Learned estimates of DFT results:

Task: estimate the ML-r2SCAN+U result for Na₇Fe₁₀AsO₂₂ (space group P2₁2₁2₁).
Answer: T_ord (mean field) 610 K

Task: estimate the ML-r2SCAN result for Ca₂NdNbO₆ (space group P2₁/c) (calculated at 300 K).
Answer: specific-heat-weighted anharmonic phonon linewidth in percent of frequency 5.44

Task: estimate the ML-r2SCAN result for LaGeZn (space group Pmmn).
Answer: optical dielectric constant (real part, 633 nm) 6.7

Q: What does ML-r2SCAN give for ZrMnSb₂ (space group P3̄m1)?
A: The maximum on-site magnetic moment is 4.1 μB.

Task: estimate the ML-r2SCAN shifted to the HSE06 gap result for K2AgTaO4 (space group Amm2).
Answer: photon energy at which the direct absorption coefficient reaches 10 μm⁻¹ 5.32 eV

Task: estimate the ML-r2SCAN with spin–orbit coupling result for Cd₆ZrSe₈ (space group Pmma).
Answer: valence-band spin-splitting strength αv 0.0000 eV Å

Q: What does ML-r2SCAN+rVV10 with HSE06 band edges give for the BaO(100)/GdScO₃(100) heterointerface, fit 2 (remark: 4f levels left out)?
A: The CBO (BaO relative to GdScO₃) is -1.90 eV.

Task: estimate the ML-r2SCAN+rVV10 shifted to the HSE06 gap result for Ba₃Sr₃At₂BrN₃ (space group P3̄m1).
Answer: ordinary refractive index at 589 nm 2.50

Task: estimate the ML-HSE06 result for NiBe₂F₆ (space group I4/mmm).
Answer: ρ_calc 3.08 g/cc

Q: What does ML-r2SCAN give for Sr₂Pt₄AlZr₃ (space group P4̄m2)?
A: The spectral reflectance R(λ) at 633 nm is 50.8 %.

Q: What does ML-r2SCAN give for LaY₂Sn (space group P4/mmm)?
A: The spectral reflectance R(λ) at 450 nm is 47.7 %.

Task: estimate the ML-r2SCAN+rVV10 shifted to the HSE06 gap result for ZrPI (space group R-3m).
Answer: ideal solar cell efficiency η (thickness L = 0.5 μm, direct absorption) 7.4 %

Q: What does ML-r2SCAN+rVV10 and r2SCAN give for NiS3 (space group Fddd)?
A: The polaronic hole mass is 1.00 m0.

Q: What does ML-r2SCAN give for Pd2FeHg2 (space group P-3m1)?
A: The Pugh's ratio B/G is 5.60.

Q: What does ML-r2SCAN give for Ti₂Sc (space group Cmcm)?
A: The spectral reflectance R(λ) at 633 nm is 56.6 %.

Q: What does ML-r2SCAN give for ZnSn₃Al (space group P1̄)?
A: The figure of merit ρ0λ is 12.5 ×10⁻¹⁶ Ω m².